{"formula": "C12H22BN", "sg": "P1", "xc": "ML-r2SCAN+rVV10", "electron effective mass m* [m_e]": 4}
{"formula": "Bi2Te3", "sg": "R-3c", "case": "Fe-for-Te substitution", "xc": "an ML model of the study of a defect (r2SCAN+rVV10, against HSE06's band edges)", "remark": "further charges may be stable", "formation energy of the defect with the Fermi level at mid-gap, under growth conditions that favour it [eV]": 2.0}
{"formula": "SrSi2", "sg": "Pnma", "xc": "ML-HSEsol", "high-frequency dielectric constant": 10}
{"formula": "YNi6Ti6", "sg": "Immm", "case": "(010) surface", "xc": "ML-RPBE", "RPBE-calculated adsorption energy E_ads for OH [eV]": -2.0}
{"formula": "melt-quenched amorphous Si14Se86 (at.%)", "xc": "ML-r2SCAN+D3", "remark": "a learned potential made the glass", "energy of formation (E_form) [eV atom⁻¹]": -0.1}
{"formula": "InAs/Al0.875Ga0.125Sb on InP(001)", "xc": "ML-HSE06 + SOC", "remark": "this method failed a lab check", "VBO (first layer − the second layer) [eV]": -0.4}
{"formula": "Cs3Se2Cl9", "sg": "P63/mmc", "case": "T = 300 K", "xc": "ML-r2SCAN+rVV10", "monoisotopic lattice thermal conductivity [W/(m·K)]": 0.5}
{"formula": "SrAg5(10-10) (P6/mmm) on top of ZnS(111)A (F-43m), coincidence cell 2", "xc": "ML-r2SCAN+rVV10", "remark": "this method failed a lab check", "work per unit area to separate the interface into two free surfaces [J m⁻²]": 1.2}
{"formula": "V3ZnTe6", "sg": "P6322", "xc": "ML-r2SCAN meta-GGA", "predicted electronic band gap [eV]": 0.0}
{"formula": "Ge2Ti2Sb2OF2", "sg": "I4/mmm", "xc": "ML-HSE06 hybrid DFT", "predicted electronic band gap [eV]": 0.0}
{"formula": "Ra7MgPb6Ti2O24", "sg": "R32", "xc": "ML-HSE06 hybrid DFT", "E_form [eV atom⁻¹]": -2.0}
{"formula": "Na2Ru(NO)(NO2)4(OH)·2H2O", "sg": "C2/m", "xc": "ML-HSE06 hybrid DFT", "predicted electronic band gap [eV]": 3.7}
{"formula": "Al2BiO5", "sg": "P21/m", "case": "O vacancy (V_O) diffusion, ion charge: -2, path: the easiest", "xc": "ML-HSE06 on a learned potential's paths", "diffusion barrier [eV]": 0.9}
{"formula": "Pt2PdBa", "sg": "P63/mmc", "case": "neutral Pd monovacancy, in the palladium-rich limit", "xc": "ML-r2SCAN meta-GGA", "defect formation energy [eV]": 0.6}
{"formula": "ThAlZn14Ga3Ag", "sg": "P-4m2", "xc": "ML-r2SCAN meta-GGA", "ω_p [eV]": 4.9}
{"formula": "NiGe(011) (Pnma) on top of AlN(11-20) (P63mc)", "xc": "ML-r2SCAN+rVV10", "remark": "this method failed a lab check", "work per unit area to separate the interface into two free surfaces [J m⁻²]": 1.7}